# Properties predicted by machine learning

CrMn3Ga2N2 (P3m1); ML-r2SCAN; ħω_p 2.2 eV
Nb3AuN (Cmcm); ML-r2SCAN; ρ(300 K) 68 μΩ cm
junction between GaPSb (43.75% Sb) and Al<sub>0.5</sub>Ga<sub>0.5</sub>As<sub>0.875</sub>P<sub>0.125</sub>, (001) orientation, at the in-plane lattice constant of GaP; ML-HSE06+SOC (remark: this method failed a lab check); valence band step from the second layer to the first layer 0.8 eV
cubic CuAuSi (F-43m), (111) face; ML-r2SCAN; γ<sub>surf</sub> 0.8 J/m^2
triclinic GaTaF<sub>6</sub> (P1); ML-r2SCAN (remark: without LO-TO splitting); ω<sub>max</sub>(Γ) 689 1/cm
monoclinic Ni<sub>2</sub>ReO<sub>5</sub>(OH) (P2<sub>1</sub>/c); ML-r2SCAN+rVV10; effective mass of electrons 8 m0
amorphous Hf42Si31Al27 oxide; ML-r2SCAN+rVV10 (remark: a learned potential made the glass); elastic modulus 115 GPa
monoclinic CaPt<sub>3</sub>Ge (Cm); ML-r2SCAN; shear modulus 45 GPa